# Estimates from a network trained on simulations for real and hypothetical materials

H2SiCO (P-62m) by ML-r²SCAN → predicted band gap 5.05 eV